Surrogate-model predictions

Calculations on Ti2AlN(0001) on top of Dy(0001) with ML-r2SCAN+rVV10 yield an interfacial work of separation of 3.1 J/m^2.